Machine-learning estimates for materials that may not exist

Bi7TbCr7ClO32 (P1) by ML-DFT-HSE06 (remark: 4f levels left out) → estimated band gap 1.30 eV
LaAcSeF4 (R-3m) by ML-DFT-HSE06 → estimated band gap 4.34 eV
Be2Hf3C4 (C2/c) by ML-DFT-HSE06 → estimated band gap 0.00 eV
SnHf3O8 (Pc) by ML-DFT-HSE06 → estimated band gap 5.35 eV
Rh3Cu3Ga6Tl2S16 (P-1) by ML-G0W0 with spin-orbit coupling → estimated band gap 1.54 eV
caesium trifluoride (CsF3) (R-3m) by ML-HSE06+D3 → estimated band gap 4.41 eV
In3CuSe5 (P1) by ML-DD-r2SCANH with spin-orbit coupling → estimated band gap 1.23 eV
C10H26IKSi2O6 (P-1) by ML-DFT-HSE06 → estimated band gap 5.84 eV
BiSn2MnCa2Se2S8 (P-1) by ML-DFT-HSE06 → estimated band gap 0.60 eV
TlMg2BSb4P2 (P-4m2) by ML-GW (G₀W₀@r2SCAN) → estimated band gap 0.62 eV
In2Te2O (R-3m) by ML-HSE06+D3 → estimated band gap 0.80 eV
TiU3Ce2GeO12 (Pmma) by ML-DFT-HSE06 → estimated band gap 1.11 eV
Sn2SrS3 (P63/mmc) by ML-DFT-HSE06 → estimated band gap 1.03 eV
Fe2Hf2CaB5 (R-3m) by ML-DFT-HSE06 → estimated band gap 0.00 eV
Rb2Na3CuAs2 (P63/mmc) by ML-DFT-HSE06 → estimated band gap 0.96 eV
Sn8Zn16O31Se (Cm) by ML-DFT-HSE06 → estimated band gap 1.97 eV
NiGdAgS3 (C2/m) by ML-DFT-HSE06 → estimated band gap 1.25 eV
YbYO2Se (Cmcm) by ML-DFT-HSE06 → estimated band gap 2.23 eV
Fe3K6P2Se4S18 (P-1) by ML-DFT-HSE06 → estimated band gap 2.36 eV
dibarium titanate (Ba2TiO4) (P6222) by ML-DFT-HSE06 → estimated band gap 4.99 eV
Zr3NiF9 (Cc) by ML-DFT-HSE06 → estimated band gap 1.17 eV
CsCuHfSe3 (Pnma) by ML-DFT-HSE06 → estimated band gap 1.18 eV
MgLi2SiSe4 (I-4) by ML-DFT-HSE06 → estimated band gap 3.72 eV
Ta3ScO9 (C2/c) by ML-DFT-HSE06 → estimated band gap 5.76 eV
InSrF5 (Cmme) by ML-DFT-HSE06 → estimated band gap 6.96 eV
CaNa3Rb4AsTe3 (C2/m) by ML-HSE06+D3 → estimated band gap 2.09 eV
Hf3AuCa24O32 (P4/mmm) by ML-DFT-HSE06 → estimated band gap 1.71 eV
Bi8La2TeO14 (Cmmm) by ML-GW (G₀W₀@r2SCAN) → estimated band gap 1.81 eV
Al2MgAs2O7 (R-3c) by ML-DFT-HSE06 → estimated band gap 5.60 eV
Na3LaSi6O15 (P-1) by ML-DD-r2SCANH with spin-orbit coupling → estimated band gap 9.00 eV
Ac17PN18 (P3m1) by ML-HSE06+D3 → estimated band gap 0.99 eV
CsAl3P6O20 (C2221) by ML-DFT-HSE06 → estimated band gap 7.46 eV